formula; space group; functional; remark; result
BeWO₄(100) slab; P4/nnc, #126; ML-r²SCAN; -; valence band maximum below the vacuum level 8.15 eV
Be₂PdBr₃Cl₃; Cmcm, #63; ML-G0W0 with spin-orbit coupling; -; estimated bandgap energy 3.55 eV
junction between PbHfO₃ and SrHfO₃, (001) orientation, at the in-plane lattice constant of SrTiO₃; -; an ML model of a dielectric-dependent hybrid + spin-orbit coupling; this method failed a lab check; ΔEc (second layer relative to the first layer) 1.94 eV
ScGaTeO6; I-4; ML-DD-RSH-CAM with spin-orbit coupling; -; estimated bandgap energy 6.00 eV